Task: estimate the ML-PBEsol+U result for Ca7 Ni1 O8 (P4/mmm) (remark: without LO-TO splitting).
Answer: highest phonon wavenumber at q = 0 (without LO–TO splitting) 484 cm-1

Q: What does ML-r2SCAN meta-GGA give for Ir1 Li1 S2 (P6_3/mmc)?
A: The electron effective mass m* is 0.55 m₀.